{"compound": "Pt3Zn", "space_group": "P-6m2", "method": "ML-r2SCAN meta-GGA", "color coordinate L*": 84.4}